Surrogate-model predictions

## ZrCoIrSn(0 0 1) (space group P4/mmm)
ML-DFT (r2SCAN) results
surface energy: 1.89 J/m²

## amorphous Ti38Al38Cu24 oxide
ML-r2SCAN+rVV10 results
remark: a learned potential made the glass
Young's modulus: 123 GPa

## NiGaAlS4 (space group P4122)
ML-r2SCAN+rVV10 results
hole mass: 1.67 m_e

## NaCl-type TbAs(100) on tetragonal Si$_3$Ge(110) [diamond structure (100)]
ML-r2SCAN+rVV10 with HSE06 band edges results
remark: this method failed a lab check; 4f levels left out
electron barrier: 0.44 eV

## NbH2 on Si(111), with segregated Ge
ML-DFT (r2SCAN) results
interface energy: 0.87 J/m²

## NiSnF$_4$ (space group P$\bar{1}$)
ML-hybrid DFT (HSE06) results
energy of formation: -2.30 eV per atom

## non-crystalline Mo$_{64}$Bi$_{23}$Hf$_{13}$
ML-DFT (r2SCAN) results
remark: a learned potential made the glass
formation energy: 0.31 eV/atom

## Mn$_3$Au/Al$_2$O$_3$ interface
ML-DFT (r2SCAN) results
remark: a learned potential made the glass
unrelaxed work of separation: 1.06 J/m²

## film of face-centered cubic Pt(111) on orthorhombic SiS$_2$(100), coincidence cell 3
ML-r2SCAN+rVV10 results
remark: this method failed a lab check
work of separation: 0.81 J/m²

## cubic LiBr(110)/rhombohedral KLaO$_2$(0001)
ML-r2SCAN+rVV10 with HSE06 band edges results
valence offset (film less substrate): -4.46 eV

## Heusler Fe$_2$VSn
ML-DFT (r2SCAN) results
mean linear thermal expansion at 300 K: 12.6 ppm/K

## La3Tl2CuO8 (space group Cm)
ML-r2SCANh results
electronic permittivity: 4.88

## LaMgAlIn$_2$O$_7$ (space group P1)
ML-DFT (r2SCAN) results
static permittivity: 16.1

## Y$_3$B$_6$Rh$_3$I$_2$O$_{23}$(1 1 2) (space group P2$_1$/c)
ML-DFT (r2SCAN) results
ionization potential: 5.54 eV

## amorphous As23Bi33Se44
ML-DFT (r2SCAN) results
remark: a learned potential made the glass
static dielectric constant: 25.1

## Mo3Al2C (space group P4132)
ML-DFT (r2SCAN) results
plasma frequency: 2.54 eV

## YS deposited on c-BN(001)
ML-r2SCAN with HSE06 band edges results
remark: this method failed a lab check
electron barrier: 3.21 eV

## Cmmm Ta5B6(010) on P3121 GeO2(10-11)
ML-r2SCAN+rVV10 results
remark: this method failed a lab check
work of separation: 2.61 J/m²

## interface of PbZrO$_3$ with K$_{0.5}$Na$_{0.5}$Nb$_{0.5}$Sb$_{0.5}$O$_3$, pseudomorphic on LaScO$_3$(001)
an ML model of a dielectric-dependent hybrid with spin–orbit coupling results
remark: this method failed a lab check
electron barrier from the first layer into the second: -0.32 eV

## Fm-3m NiO(100) on Fm-3m CaO(100)
ML-r2SCAN+rVV10 with HSE06 band edges results
valence offset (film less substrate): 0.68 eV

## Y$_3$AsO$_7$ (space group C222$_1$), at 300 K
ML-DFT (r2SCAN) results
isotopically pure lattice thermal conductivity: 3.4 W/(m K)

## Yb$_2$Ge$_2$Sn (space group C2/c)
ML-DFT (r2SCAN) results
plasma frequency: 2.11 eV

## Cs$_2$LiAsO$_4$ (space group Cmc2$_1$), at 300 K
ML-DFT (r2SCAN) results
isotopically pure lattice thermal conductivity: 0.96 W/(m K)

## TaRu deposited on GaAs(001)
ML-r2SCAN with HSE06 band edges results
remark: this method failed a lab check
electron barrier: 0.63 eV